Rough figures, taken from calculations and perturbed at random

| Formula | Space group | System | Functional | Remark | Result |
|---|---|---|---|---|---|
| α-quartz SiO2 | P3221 | N on O's site next to S on O's site | approximate HSE06 hybrid DFT | - | Eb (> 0 is attractive) for N_O[0] + S_O[0] → (N_O–S_O)[0] 0.19 eV |
| rhombohedral LaAlO3 | R-3c | F on O's site next to a vacancy of La | approximate HSE06 hybrid DFT | - | double donor level (1+/2+) above Ev -0.22 eV |
| NiSi | Pnma | P migration by the vacancy mechanism, orthorhombic, on Si's site, paired with a vacancy of Si | approximate r2SCAN meta-GGA | - | migration energy along at least the [0 1 0] direction 1.9 eV |
| monoclinic Ga2O3 | - | Be substituting for Ga neighboring Sn substituting for Ga | approximate HSE06 hybrid DFT | - | Eb (> 0 is attractive) for Be_Ga[1-] + Sn_Ga[1+] → (Be_Ga–Sn_Ga)[0] 0.71 eV |
| bixbyite In2O3 | Ia-3 | Hf substituting for In neighboring Zr substituting for In | approximate HSE06 hybrid DFT | - | Eb (> 0 is attractive) for neutral defects -0.37 eV |
| 4H-CSi | P6_3mc | Al substituting for Si neighboring Be substituting for Si | approximate HSE06 hybrid DFT | - | Eb (> 0 is attractive) for Al_Si[1-] + Be_Si[0] → (Al_Si–Be_Si)[1-] 0.53 eV |
| c-Si | - | As at a substitutional site neighboring As at a substitutional site | approximate HSE06 hybrid DFT | - | double donor level (1+/2+) below Ec 1.01 eV |
| monoclinic HfO2 | - | Nb substituting for Hf neighboring S substituting for O | approximate HSE06 hybrid DFT | some electrons of Nb_Hf–S_O(-2) may be the host's own; a level of Nb_Hf–S_O may be missing | double acceptor level (2-/1-) above Ev 5.43 eV |
| monoclinic O2Zr | - | Ga substituting for Zr neighboring Ta substituting for Zr | approximate HSE06 hybrid DFT | - | Eb (> 0 is attractive) for Ga_Zr[1-] + Ta_Zr[1+] → (Ga_Zr–Ta_Zr)[0] 0.32 eV |
| monoclinic HfO4Zr | Pc | F substituting for O neighboring W substituting for Hf, an ordered alloy | approximate HSE06 hybrid DFT | - | Eb (> 0 is attractive) for F_O[1+] + W_Hf[1+] → (F_O–W_Hf)[2+] -0.56 eV |
| wurtzite BeO | - | Ti hopping between interstitial positions, charge state +4 | approximate r2SCAN meta-GGA | In r2SCAN another form that isn't compact lies up to 0.1 eV below the one that the barrier counts from | 2D migration barrier in the (0 0 1) plane 1.49 eV |
| 2H-AlN | - | B substituting for Al neighboring O substituting for N | approximate HSE06 hybrid DFT | - | acceptor ionization energy (1-/0) 5.26 eV |
| cubic Y2O3 | Ia-3 | Ge on Y's site next to Ge on Y's site | approximate HSE06 hybrid DFT | - | transition level (2-/0) above Ev 4.52 eV |
| zinc-blende SeZn | F-43m | Se-site vacancy neighboring an interstitial H atom | approximate HSE06 hybrid DFT | - | Eb (> 0 is attractive) for EF at midgap 1.82 eV |
| cubic BAs | F-43m | C on As's site next to a vacancy of As | approximate HSE06 hybrid DFT | C_As–v_As(0) can rearrange into a lower defect; at or just beyond a band edge in HSE06 | donor level (0/1+) above Ev 0.54 eV |
| monoclinic GaInO4Zn | P2/m | Li substituting for Zn neighboring an interstitial F atom, an ordered alloy | approximate HSE06 hybrid DFT | Li_Zn–F_i(+2) can rearrange into a lower defect; Li_Zn–F_i can rearrange into a lower defect | double donor level (1+/2+) above Ev -0.18 eV |
| 2H-Se2W | P6_3/mmc | N substituting for Se neighboring Ta substituting for W | approximate HSE06 hybrid DFT | - | Eb (> 0 is attractive) for N_Se[1-] + Ta_W[1-] → (N_Se–Ta_W)[2-] -0.65 eV |
| diamond-cubic Ge | Fd-3m | Ga at a substitutional site neighboring In at a substitutional site | approximate HSE06 hybrid DFT | - | Eb (> 0 is attractive) for Ga_Ge[1-] + In_Ge[1-] + 2 h⁺ → (Ga_Ge–In_Ge)[0] -0.08 eV |
| ZnS | F-43m | Ni migration by the interstitial mechanism, zinc-blende, charge +1, unpaired electrons: 1 | approximate r2SCAN meta-GGA | The lowest form's or the saddle's largest moves, in the smaller cell and then in HSE06, add up to over 0.8 Å, so HSE06's value is less sure | migration barrier in all three dimensions 0.71 eV |
| wurtzite OZn | - | Ga substituting for Zn neighboring Li substituting for Zn | approximate HSE06 hybrid DFT | a level of Li_Zn(0) may be missing; Li_Zn probably holds its hole too weakly here | Eb (> 0 is attractive) for EF at the VBM 0.47 eV |
| orthorhombic F3Y | - | Ag hopping between interstitial positions, charge state +1 | approximate HSE06 hybrid DFT | - | migration barrier height along [0 1 0] 0.15 eV |
| hexagonal La2O3 | - | Si substituting for La neighboring Y substituting for La | approximate HSE06 hybrid DFT | - | Eb (> 0 is attractive) for Si_La[1+] + Y_La[0] → (Si_La–Y_La)[1+] -0.06 eV |
| zinc-blende GaAs | F-43m | B on Ga's site next to O on As's site | approximate HSE06 hybrid DFT | - | Eb (> 0 is attractive) for B_Ga[0] + O_As[1+] → (B_Ga–O_As)[1+] 0.14 eV |
| alpha-Al2O3 | R-3c | O-site vacancy neighboring an interstitial H atom | approximate HSE06 hybrid DFT | - | Eb (> 0 is attractive) for neutral defects 2.3 eV |